These calculated values have been blurred a little, so none is exact

4H-SiC in P6_3mc, C(i)–Ti(Si) complex
functional: approximate HSE06
(-/2-) CTL below the CBM: 0.6 eV

monoclinic HfO2 in P21/c, Ca on Hf's site next to Nb on Hf's site
functional: approximate HSE06
remark: the host may rearrange around Ca_Hf–Nb_Hf(+1)
(+/-) CTL below the CBM: 4.91 eV

cubic Te1 Zn1 in F-43m, P(Te)–P(Te) complex
functional: approximate HSE06
(+/0) CTL below the CBM: 1.9 eV

hexagonal BN, C(N)–C(N) complex
functional: approximate HSE06
(+/0) CTL below the CBM: 4.58 eV

2H-WS2 in P6_3/mmc, N(S)–C(S) complex
functional: approximate HSE06
remark: C_S–N_S(-2) has its parts in two layers
(-/2-) CTL below the CBM: 0.53 eV